Surrogate-model predictions

- wurtzite GaN, P_N-Cu_i complex: surrogate HSE06 binding energy with the Fermi level at the conduction band's bottom 0.49 eV
- α-Al2O3, Br replacing an O atom next to a Zn atom occupying an Al site: ML-HSE06 defect-pair binding energy for Br_O(+1) + Zn_Al(-1) → Br_O–Zn_Al(0) 0.96 eV